# Machine-learning estimates for materials that may not exist (not calculations)

We ran ML-r2SCAN+rVV10 on Sr4Sc2O6Te [I4/mmm] and found that its compression modulus is 88 GPa.

We ran ML-DFT-r2SCAN on Mn3Fe2SnAs3 [Amm2] and found that its compression modulus is 80 GPa.

We ran ML-DFT-r2SCAN on Mn6IrAl [Amm2] and found that its compression modulus is 106 GPa.

We ran ML-r2SCAN+U on MgNiSc4O8 [R3m] and found that its compression modulus is 164 GPa.